Every entry in this file is a machine-learned estimate of what the listed functional would return, not a calculated or measured result. Some random noise has been added.

The estimated r2SCAN+rVV10 relaxed work of adhesion for Ag(111) bonded to fluorite-type NiSi2(111) with S at a dose of 8.0e14 cm^-2 in between (remark: this method has passed no lab check, and failed one on pairs that react) is about 0.93 J/m².
With exchange and correlation described by estimated HSE06, the pairing energy (isolated neutral defects minus neutral pair, positive if bound) for the nearest-neighbour configuration of O on the Si sublattice and the Si monovacancy in SiGe (F-43m) is 1.8 eV.
In the case of the Mo(110)-on-TiN(110) (rock salt structure) interface carrying C at an areal density of 11.9 nm^-2 (remark: not checked against measurements), the work of separation (relaxed separated slabs minus the joined interface, per unit area, with the impurity on its preferred side) from estimated r2SCAN is 3.0 J/m².
Method: estimated r2SCAN; property: bulk-to-interface segregation energy; structure: substitutional In in the interfacial region of Ni3Ge/Si(110) (remark: an idealized interface); value: about -1.30 eV.
For reference, the estimated HSE06 association energy (energy released on pairing, with all species neutral) for Cu at an interstitial site paired with Cu on the Zn sublattice at nearest-neighbour distance in zinc-blende ZnTe is 2.2 eV.
For an interface holding F at an areal density of 6.6 nm^-2 between Na(110) and Sc2O3(110) (bixbyite structure) (remark: not checked against measurements), the relaxed separation work (lower of the values for leaving the impurity on the film or on the substrate) expected from estimated r2SCAN is 1.1 J/m².
The short answer is that the estimated HSE06 binding energy (energy released when two neutral defects form a neutral pair) for the first-neighbour pair formed by interstitial Zr and Fe on a host lattice site in germanium is 2.55 eV.
We report the estimated r2SCAN dopant segregation energy for an extra Mn atom between lattice sites where ScPt3 meets Si(111) (remark: an idealized interface) as -1.4 eV.
Based on estimated HSE06, the stepwise interstitial binding energy for the vacancy-dopant cluster B3V in Ge with an interstitial Ta atom attached (remark: all defects neutral) is estimated at 5.4 eV.
Turning to a single W atom replacing Ge as a nearest neighbour of an extra Na atom between lattice sites in Ge, the estimated HSE06 binding energy (energy released when two neutral defects form a neutral pair) amounts to 1.1 eV.
